{"compound": "K2MnO18Sb6Ta2", "space_group": "Pa-3, No. 205", "system": "F substitutional on O, at the chemical potential limit most favorable to the defect", "method": "ML-r2SCAN with HSE06 band edges", "remark": "further charges may be stable", "formation energy ΔEf with the Fermi level at the center of the bandgap [eV]": 0.19}
{"compound": "MgTe2Zn", "space_group": "P-4m2, No. 115", "system": "Co substitutional on Mg, at the chemical potential limit most favorable to the defect", "method": "ML-r2SCAN+rVV10 with HSE06 band edges", "remark": "further charges may be stable", "formation energy ΔEf with the Fermi level at the center of the bandgap [eV]": 0.43}
{"compound": "K3S4U", "space_group": "P2/c, No. 13", "system": "native S interstitial, at the chemical potential limit most favorable to the defect", "method": "ML-r2SCAN+rVV10 with HSE06 band edges", "remark": "further charges may be stable", "formation energy ΔEf with the Fermi level at the center of the bandgap [eV]": 0.93}
{"compound": "CsCu2NbTe4", "space_group": "C2", "system": "Nb vacancy, in the growth that favours it most", "method": "ML-r2SCAN+rVV10 with HSE06 band edges", "remark": "further charges may be stable", "formation energy ΔEf with the Fermi level at the center of the bandgap [eV]": 1.43}
{"compound": "Ge2SeTe", "space_group": "Pm, No. 6", "system": "Ag substitutional on Ge, at the chemical potential limit most favorable to the defect", "method": "ML-r2SCAN+rVV10 with HSE06 band edges", "remark": "further charges may be stable", "formation energy ΔEf with the Fermi level at the center of the bandgap [eV]": -0.21}
{"compound": "Ca5Cd9P10", "space_group": "P-1, No. 2", "system": "Se substitutional on P, at the chemical potential limit most favorable to the defect", "method": "ML-r2SCAN with HSE06 band edges", "remark": "further charges may be stable", "formation energy ΔEf with the Fermi level at the center of the bandgap [eV]": 1.01}
{"compound": "CeKTe2", "space_group": "R-3m, No. 166", "system": "Ce-site vacancy, at the chemical potential limit most favorable to the defect", "method": "ML-r2SCAN+rVV10 with HSE06 band edges", "remark": "further charges may be stable", "formation energy ΔEf with the Fermi level at the center of the bandgap [eV]": 1.34}
{"compound": "Cd2GeSiP4", "space_group": "I-4", "system": "As on Ge's site, in the growth that favours it most", "method": "ML-r2SCAN with HSE06 band edges", "remark": "further charges may be stable", "formation energy ΔEf with the Fermi level at the center of the bandgap [eV]": 1.21}
{"compound": "Y2SiO5", "space_group": "P21/c", "system": "O vacancy, in the growth that favours it most", "method": "ML-r2SCAN with HSE06 band edges", "remark": "further charges may be stable", "formation energy ΔEf with the Fermi level at the center of the bandgap [eV]": 0.45}
{"compound": "AlGeHgMgTe3", "space_group": "I-42d, No. 122", "system": "Li substitutional on Mg, at the chemical potential limit most favorable to the defect", "method": "ML-r2SCAN+rVV10 with HSE06 band edges", "remark": "further charges may be stable", "formation energy ΔEf with the Fermi level at the center of the bandgap [eV]": 0.07}
{"compound": "9R perovskite barium metasilicate", "system": "N substitutional on O, at the chemical potential limit most favorable to the defect", "method": "ML-r2SCAN with HSE06 band edges", "remark": "further charges may be stable", "formation energy ΔEf with the Fermi level at the center of the bandgap [eV]": 1.16}
{"compound": "InGa3O6", "space_group": "P-1", "system": "P on O's site, in the growth that favours it most", "method": "ML-r2SCAN with HSE06 band edges", "remark": "further charges may be stable", "formation energy ΔEf with the Fermi level at the center of the bandgap [eV]": 2.95}
{"compound": "HfO6Ti2", "space_group": "Fddd, No. 70", "system": "O-site vacancy", "method": "an ML model of the study of a defect (r2SCAN, against HSE06's band edges)", "remark": "further charges may be stable", "E_f(defect) at EF = (EV + EC)/2 for the most favorable chemical potentials [eV]": -1.35}
{"compound": "thulium pyrosilicate", "space_group": "P2_1/m, No. 11", "system": "native Si interstitial, at the chemical potential limit most favorable to the defect", "method": "ML-r2SCAN with HSE06 band edges", "remark": "further charges may be stable", "formation energy ΔEf with the Fermi level at the center of the bandgap [eV]": 3.69}
{"compound": "K4Sb2Zn", "space_group": "R-3m, No. 166", "system": "H at an interstitial site, at the chemical potential limit most favorable to the defect", "method": "ML-r2SCAN+rVV10 with HSE06 band edges", "remark": "further charges may be stable", "formation energy ΔEf with the Fermi level at the center of the bandgap [eV]": 1.18}
{"compound": "Zn2GaO2N", "space_group": "Cmc21", "system": "interstitial O", "method": "an ML model of the study of a defect (r2SCAN, against HSE06's band edges)", "remark": "further charges may be stable", "E_f(defect) at EF = (EV + EC)/2 for the most favorable chemical potentials [eV]": 4.12}
{"compound": "gallium sesquiselenide", "space_group": "Cc, No. 9", "system": "Zn substitutional on Ga, at the chemical potential limit most favorable to the defect", "method": "ML-r2SCAN with HSE06 band edges", "remark": "further charges may be stable", "formation energy ΔEf with the Fermi level at the center of the bandgap [eV]": 0.18}
{"compound": "BiBrCl2S2Se2W2", "space_group": "P1, No. 1", "system": "P substitutional on S", "method": "an ML model of the study of a defect (r2SCAN+rVV10, against HSE06's band edges, with one trapped carrier's self-interaction removed)", "remark": "further charges may be stable", "E_f(defect) at EF = (EV + EC)/2 for the most favorable chemical potentials [eV]": 0.69}
{"compound": "GaLu5S9", "space_group": "P-1, No. 2", "system": "Mg substitutional on Ga, at the chemical potential limit most favorable to the defect", "method": "ML-r2SCAN with HSE06 band edges", "remark": "further charges may be stable", "formation energy ΔEf with the Fermi level at the center of the bandgap [eV]": 0.78}
{"compound": "Al12As16BaCuGa3", "space_group": "R3c, No. 161", "system": "H at an interstitial site", "method": "an ML model of the study of a defect (r2SCAN+rVV10, against HSE06's band edges)", "remark": "further charges may be stable", "E_f(defect) at EF = (EV + EC)/2 for the most favorable chemical potentials [eV]": 1.38}
{"compound": "Cd2SSe", "space_group": "I4_1/amd, No. 141", "system": "Zn substitutional on Cd", "method": "an ML model of the study of a defect (r2SCAN+rVV10, against HSE06's band edges)", "remark": "further charges may be stable", "E_f(defect) at EF = (EV + EC)/2 for the most favorable chemical potentials [eV]": 0.40}
{"compound": "barium aluminum niobate", "space_group": "Fm-3m, No. 225", "system": "Al-site vacancy, at the chemical potential limit most favorable to the defect", "method": "ML-r2SCAN with HSE06 band edges", "remark": "further charges may be stable", "formation energy ΔEf with the Fermi level at the center of the bandgap [eV]": 1.10}
{"compound": "PRhSb", "space_group": "P2_1/c, No. 14", "system": "Ge substitutional on P, at the chemical potential limit most favorable to the defect", "method": "ML-r2SCAN with HSE06 band edges", "remark": "further charges may be stable", "formation energy ΔEf with the Fermi level at the center of the bandgap [eV]": 0.33}
{"compound": "AsCuGa2Te2", "space_group": "I-4m2, No. 119", "system": "N substitutional on Te, at the chemical potential limit most favorable to the defect", "method": "ML-r2SCAN+rVV10 with HSE06 band edges", "remark": "further charges may be stable", "formation energy ΔEf with the Fermi level at the center of the bandgap [eV]": 2.20}
{"compound": "Cu2Fe2HgS5", "space_group": "Cm, No. 8", "system": "H at an interstitial site, at the chemical potential limit most favorable to the defect", "method": "ML-r2SCAN with HSE06 band edges", "remark": "further charges may be stable", "formation energy ΔEf with the Fermi level at the center of the bandgap [eV]": 1.20}
{"compound": "tungsten sulfide selenide", "space_group": "P-3m1, No. 164", "system": "Nb substitutional on W, at the chemical potential limit most favorable to the defect", "method": "ML-r2SCAN+rVV10 with HSE06 band edges", "remark": "further charges may be stable", "formation energy ΔEf with the Fermi level at the center of the bandgap [eV]": -0.44}
{"compound": "BaIn2S2Se2", "space_group": "Cccm, No. 66", "system": "In-site vacancy, at the chemical potential limit most favorable to the defect", "method": "ML-r2SCAN+rVV10 with HSE06 band edges", "remark": "further charges may be stable", "formation energy ΔEf with the Fermi level at the center of the bandgap [eV]": 2.18}
{"compound": "La2O9W2", "space_group": "P2_1/c, No. 14", "system": "Cl substitutional on O", "method": "an ML model of the study of a defect (r2SCAN, against HSE06's band edges)", "remark": "further charges may be stable", "E_f(defect) at EF = (EV + EC)/2 for the most favorable chemical potentials [eV]": 0.37}
{"compound": "NaO2Sm", "space_group": "R-3m, No. 166", "system": "Sm-site vacancy, at the chemical potential limit most favorable to the defect", "method": "ML-r2SCAN with HSE06 band edges", "remark": "further charges may be stable", "formation energy ΔEf with the Fermi level at the center of the bandgap [eV]": 1.06}
{"compound": "SrSiO3", "space_group": "Pm-3m", "system": "La on Sr's site, in the growth that favours it most", "method": "ML-r2SCAN with HSE06 band edges", "remark": "further charges may be stable", "formation energy ΔEf with the Fermi level at the center of the bandgap [eV]": -1.17}
{"compound": "LiN2Pa", "space_group": "I4_1/amd, No. 141", "system": "Tb substitutional on Li", "method": "an ML model of the study of a defect (r2SCAN, against HSE06's band edges)", "remark": "further charges may be stable", "E_f(defect) at EF = (EV + EC)/2 for the most favorable chemical potentials [eV]": -0.42}
{"compound": "Tl3Sb3Se4S2", "space_group": "Cm", "system": "P on S's site", "method": "an ML model of the study of a defect (r2SCAN, against HSE06's band edges)", "remark": "further charges may be stable", "E_f(defect) at EF = (EV + EC)/2 for the most favorable chemical potentials [eV]": 0.87}